Surrogate-model predictions

Vacancy-mediated Bi_Si (V_Si partner) in charge state +1 in SiC in F-43m (3C) was studied in ML-estimated r2SCAN, where its migration barrier equals 6.44 eV.

N_Si + V_Si complex in the +2 charge state in Si in Fd-3m (diamond-cubic) was studied in surrogate r2SCAN, where its migration barrier equals 2.51 eV.

Se migration by the vacancy mechanism in HfO2 in Pca21 (polar orthorhombic, on O's site, paired with a vacancy of O, charge 0) was studied in ML-r2SCAN, where its energy barrier for diffusion (excluding formation) equals 2.96 eV.

Within estimated r2SCAN, the +3 state of F on the As site paired with a As vacancy in GaAs in F-43m (zinc-blende) is found to have a migration barrier of 2.2 eV.

La_int in charge state +3 in rhombohedral LiTaO3 was studied in ML-predicted r2SCAN, where its diffusion barrier equals 2.78 eV.

Vacancy-mediated nitrogen diffusion in ZrO2 in P42/nmc (tetragonal, on O's site, paired with a vacancy of O, charge +1) was studied in ML-HSE06, where its rate-limiting migration barrier equals 1.16 eV.

Within ML-r2SCAN, C-site Te with an adjacent C vacancy in charge state -2 in diamond is found to have an activation energy for migration of 9.95 eV.

Within estimated HSE06, F migration by the vacancy mechanism in TiO2 in I41/amd (anatase, on O's site, paired with a vacancy of O, charge +1) is found to have a migration barrier of 2.48 eV.

Within ML-r2SCAN, Fe_Si–V_Si pair in fluorite-type NiSi2 is found to have a kinetic barrier to long-range diffusion of 1.88 eV.

Within surrogate r2SCAN, Y_B bound to a nearest-neighbour B vacancy with charge +3 in BAs (zinc-blende) is found to have a migration enthalpy of 3.84 eV.

Within surrogate r2SCAN, vacancy-assisted B on Y sites (with V_Y), q = -3 in Y2O3 (bixbyite) is found to have a hopping barrier for long-range diffusion of 2.37 eV.

The Mo interstitial in charge state +2 in fluorite CaF2 was studied in ML-estimated r2SCAN, where its rate-limiting migration barrier equals 2.14 eV.